Ba9Ge9Te3P7H3O46 [Cc, No. 9] by ML-r²SCAN → second-order elastic constant C44 32.1 GPa
Ge2TeS [P4mm] by ML-r2SCAN+rVV10 and HSE06 → second-order elastic constant C44 13.8 GPa
barium tantalum oxide Ba13Ta14O42 [P-1, No. 2] by ML-r²SCAN → second-order elastic constant C44 97.2 GPa
potassium nickel fluoride K2NiF4 [I4/mmm, No. 139] by ML-r2SCAN+U → second-order elastic constant C44 19.2 GPa